Surrogate-model predictions

rhodium(001) on top of B-ended vanadium diboride (0001) (aluminium diboride type) by ML-predicted r²SCAN+rVV10 (remark: this method has passed no lab check, and failed one on pairs that react) -> interfacial work of separation 5.28 J/m²